Output of a DFT surrogate for possibly hypothetical materials (not calculations)

triclinic Pd2RhSe4 (P-1) | ML-DFT (r2SCAN) | formation enthalpy -0.37 eV atom⁻¹